Crystal	Functional	Remark	Work of separation W_sep without relaxation [J/m^2]
a-ZrO₂/PtTl interface, interfacial oxygen 2 nm⁻²	ML-DFT (r2SCAN)	a learned potential made the glass	1.34
a-HfO₂/Cd₃Pt interface	ML-DFT (r2SCAN)	a learned potential made the glass	0.80
a-Al₂O₃/crystalline Ni₃W interface	ML-DFT (r2SCAN)	a learned potential made the glass	2.03
a-ZrO₂/ZrSi interface, interfacial oxygen 7 nm⁻²	ML-DFT (r2SCAN)	a learned potential made the glass	3.16